Estimates for ideal, clean interfaces

Task: estimate the ML-r2SCAN+rVV10 result for FeCo(110) [Pm-3m]/BaNb7O9(001) [P4/mmm].
Answer: work of separation 1.94 J/m²

Q: What does ML-r2SCAN+rVV10 give for Cu6Sn5(100) [C2/c]/Ca(100) [Fm-3m]?
A: The work of separation is 1.85 J/m².

Task: estimate the ML-r2SCAN+rVV10 result for ScNi2(111) [Fd-3m]/Ba2Nb5O9(001) [P4/mmm].
Answer: work of separation 2.85 J/m²

Task: estimate the ML-r2SCAN+rVV10 result for P4/mbm V3B2(100) on F-43m LiZnP(110) (remark: this method failed a lab check: work of separation).
Answer: work of separation 2.73 J/m²

Q: What does ML-r2SCAN+rVV10 give for HfC(100) [Fm-3m]/Co(100) [Fm-3m]?
A: The work of separation is 3.01 J/m².

Q: What does ML-r2SCAN+rVV10 give for BeO(0001)B [P63mc]/BaI2(001) [Pnma]?
A: The work of separation is 0.77 J/m².

Q: What does ML-r2SCAN+rVV10 give for Pm-3m HoMg(110) on Fd-3m La2Hf2O7(110) (remark: this method failed a lab check: work of separation)?
A: The work of separation is 1.12 J/m².

Task: estimate the ML-r2SCAN+rVV10 result for CrB4(001) [Pnnm]/TbZn(110) [Pm-3m].
Answer: work of separation 3.31 J/m²

Task: estimate the ML-r2SCAN+rVV10 result for I41/amd Mo2N(001) on I-42m Cu2CdSnTe4(001) (remark: this method failed a lab check: work of separation).
Answer: work of separation 1.92 J/m²

Task: estimate the ML-r2SCAN+rVV10 result for InP(110) [F-43m]/ZnSiAs2(101) [I-42d].
Answer: work of separation 0.93 J/m²

Task: estimate the ML-r2SCAN+rVV10 result for MgCu2(100) [Fd-3m]/Rb2TeCl6(100) [Fm-3m] (remark: this method failed a lab check: work of separation).
Answer: work of separation 0.36 J/m²

Task: estimate the ML-r2SCAN+rVV10 result for NiAl(110) on GeO2(0001) (quartz structure) (remark: this method failed a lab check: a work of adhesion's change between two substrates).
Answer: work of separation 0.46 J/m²

Task: estimate the ML-r2SCAN+rVV10 result for Pnma TiB(001) on C2/m Ga2O3(100) (remark: this method failed a lab check: work of separation).
Answer: work of separation 2.47 J/m²

Task: estimate the ML-r2SCAN+rVV10 result for Cmcm VB(010) on P63mc CdSe(0001)B (remark: this method failed a lab check: work of separation).
Answer: work of separation 2.39 J/m²

Q: What does ML-r2SCAN+rVV10 give for CoAl(110) on an In2O3(11−20) (corundum type) substrate (remark: this method failed a lab check: a work of adhesion's change between two substrates)?
A: The work of separation is 2.19 J/m².

Task: estimate the ML-r2SCAN+rVV10 result for Ta3AlC2(0001) [P63/mmc]/Pt(100) [Fm-3m].
Answer: work of separation 6.71 J/m²

Q: What does ML-r2SCAN+rVV10 give for MnSb(10-10) [P63/mmc]/Hf(0001) [P63/mmc]?
A: The work of separation is 2.88 J/m².

Task: estimate the ML-r2SCAN+rVV10 result for Ti2O3(0001) [R-3c]/As(0001) [R-3m].
Answer: work of separation 1.28 J/m²

Task: estimate the ML-r2SCAN+rVV10 result for P6222 CrSi2(10-10) on Fm-3m KCl(110).
Answer: work of separation 1.05 J/m²

Q: What does ML-r2SCAN+rVV10 give for Cu3Au(111) [Pm-3m]/WN(0001) [P-6m2]?
A: The work of separation is 4.24 J/m².

Q: What does ML-r2SCAN+rVV10 give for Cmcm ScGe2(010) on Pbcn FeAl3Si2(001)?
A: The work of separation is 2.4 J/m².

Task: estimate the ML-r2SCAN+rVV10 result for P4/mbm YB4(001) on I4/mmm Ba2ZrS4(001) (remark: this method failed a lab check: work of separation).
Answer: work of separation 2.11 J/m²

Task: estimate the ML-r2SCAN+rVV10 result for ThP(100) [Fm-3m]/BeTe(100) [F-43m] (remark: this method failed a lab check: work of separation).
Answer: work of separation 1.49 J/m²

Task: estimate the ML-r2SCAN+rVV10 result for VH2(111) [Fm-3m]/CuGaS2(101) [I-42d] (remark: this method failed a lab check: work of separation).
Answer: work of separation 0.98 J/m²